Estimated by a model fitted to DFT

cubic YSe(100)/cubic ScAl3(100) interface; ML-predicted r2SCAN+rVV10; work per unit area to separate the interface into two free surfaces: 1.8 J/m^2
hexagonal MgB2(0001)/rhombohedral NaHoS2(0001) interface; ML-predicted r2SCAN+rVV10 (remark: this method failed a lab check: work of separation); work per unit area to separate the interface into two free surfaces: 0.7 J/m^2
orthorhombic FeAl6(100)/half-Heusler YNiSb(110) interface; ML-predicted r2SCAN+rVV10 (remark: this method failed a lab check: work of separation); work per unit area to separate the interface into two free surfaces: 2.2 J/m^2
hexagonal Ru(0001)/monoclinic Te2O5(100) interface; ML-predicted r2SCAN+rVV10 (remark: this method failed a lab check: work of separation); work per unit area to separate the interface into two free surfaces: 2.5 J/m^2
Fm-3m NaBr(110) on I4/mmm CaO2(001); ML-predicted r2SCAN+rVV10; work per unit area to separate the interface into two free surfaces: 0.3 J/m^2
fluorite-type DyH2(111)/rhombohedral MoS2(0001) interface; ML-predicted r2SCAN+rVV10 (remark: this method failed a lab check: work of separation); work per unit area to separate the interface into two free surfaces: 1.1 J/m^2
NaCl-type ThSe(100)/tetragonal CuAlS2(110) interface; ML-predicted r2SCAN+rVV10 (remark: this method failed a lab check: work of separation); work per unit area to separate the interface into two free surfaces: 0.8 J/m^2
Os(0001)/tetragonal zirconia-type ZrO2(001) interface; ML-predicted r2SCAN+rVV10 (remark: this method failed a lab check: a work of adhesion's change between two substrates); reversible work per unit area to separate the interface into two free surfaces: 1.6 J/m^2
cubic antiperovskite Ca3PN(100)/cubic K2PtCl6(110) interface; ML-predicted r2SCAN+rVV10; work per unit area to separate the interface into two free surfaces: 1.4 J/m^2
I4/mmm In(101) on P42/mnm TaO2(101); ML-predicted r2SCAN+rVV10; work per unit area to separate the interface into two free surfaces: 1.1 J/m^2
monoclinic As2Te3(100)/cubic MgS(100) interface; ML-predicted r2SCAN+rVV10; work per unit area to separate the interface into two free surfaces: 0.2 J/m^2
Fddd TiGe2(111) on P-3m1 MgAl2C2(0001); ML-predicted r2SCAN+rVV10 (remark: this method failed a lab check: work of separation); work per unit area to separate the interface into two free surfaces: 1.2 J/m^2
orthorhombic Ni2Ge(100)/orthorhombic Ba2ZnSb2(010) interface; ML-predicted r2SCAN+rVV10 (remark: this method failed a lab check: work of separation); work per unit area to separate the interface into two free surfaces: 1.4 J/m^2
Pt(001) on ZnO(11−20) (wurtzite structure); ML-predicted r2SCAN+rVV10 (remark: this method failed a lab check: a work of adhesion's change between two substrates); reversible work per unit area to separate the interface into two free surfaces: 1.7 J/m^2
Pm-3m TbHg(110) on Cmcm ZrGe2(010); ML-predicted r2SCAN+rVV10; work per unit area to separate the interface into two free surfaces: 2.5 J/m^2
trigonal Ag2F(10-10)/orthorhombic perovskite NaMgF3(001) interface; ML-predicted r2SCAN+rVV10 (remark: this method failed a lab check: work of separation); work per unit area to separate the interface into two free surfaces: 0.9 J/m^2
trigonal Ti3O(0001)/cubic LiCl(100) interface; ML-predicted r2SCAN+rVV10 (remark: this method failed a lab check: work of separation); work per unit area to separate the interface into two free surfaces: 0.7 J/m^2
hexagonal Tc(0001)/hexagonal Tb(10-11) interface; ML-predicted r2SCAN+rVV10; work per unit area to separate the interface into two free surfaces: 3.5 J/m^2
Sn(100)/PtCoO2(11−20) interface; ML-predicted r2SCAN+rVV10 (remark: this method has passed no lab check, and failed one on pairs that react); reversible work per unit area to separate the interface into two free surfaces: 2 J/m^2
hexagonal GaS(0001)/antiperovskite Na3OCl(100) interface; ML-predicted r2SCAN+rVV10; work per unit area to separate the interface into two free surfaces: 0.4 J/m^2
tetragonal Mn2Au(001)/rock-salt PaN(100) interface; ML-predicted r2SCAN+rVV10; work per unit area to separate the interface into two free surfaces: 2.5 J/m^2
cubic Laves phase HfMo2(100)/antifluorite Ir2P(110) interface; ML-predicted r2SCAN+rVV10; work per unit area to separate the interface into two free surfaces: 5.1 J/m^2
NiAl(110)/TiAl-terminated Ti3AlC(001) interface; ML-predicted r2SCAN+rVV10 (remark: this method has passed no lab check, and failed one on pairs that react); reversible work per unit area to separate the interface into two free surfaces: 3 J/m^2
α-Ta(100)/rhombohedral Sb2Te3(0001) interface; ML-predicted r2SCAN+rVV10 (remark: this method failed a lab check: work of separation); work per unit area to separate the interface into two free surfaces: 2.7 J/m^2
rhombohedral KPrO2(10-14)/orthorhombic Bi2TeO6(010) interface; ML-predicted r2SCAN+rVV10; work per unit area to separate the interface into two free surfaces: 1.5 J/m^2
hexagonal CdSe(0001)B/rhombohedral Bi2Te2S(0001) interface; ML-predicted r2SCAN+rVV10; work per unit area to separate the interface into two free surfaces: 0.4 J/m^2
bcc Mo(110)/monoclinic LuNbO4(110) interface; ML-predicted r2SCAN+rVV10 (remark: this method failed a lab check: work of separation); work per unit area to separate the interface into two free surfaces: 1.4 J/m^2
ferroelectric orthorhombic HfO2(110)/cubic Cs2PbCl6(100) interface; ML-predicted r2SCAN+rVV10; work per unit area to separate the interface into two free surfaces: 0.4 J/m^2
PbFCl-type LaSF(001)/tetragonal Ca4Sb2O(001) interface; ML-predicted r2SCAN+rVV10; work per unit area to separate the interface into two free surfaces: 0.5 J/m^2
rhombohedral RbLuO2(0001)/tetragonal InGaAs2(100) [zincblende (110)] interface; ML-predicted r2SCAN+rVV10; work per unit area to separate the interface into two free surfaces: 0.4 J/m^2
hexagonal AlN(11-20)/orthorhombic BaBr2(001) interface; ML-predicted r2SCAN+rVV10; work per unit area to separate the interface into two free surfaces: 0.6 J/m^2
hexagonal Y5Ge3(10-10)/cubic LaMg2(110) interface; ML-predicted r2SCAN+rVV10; work per unit area to separate the interface into two free surfaces: 2.3 J/m^2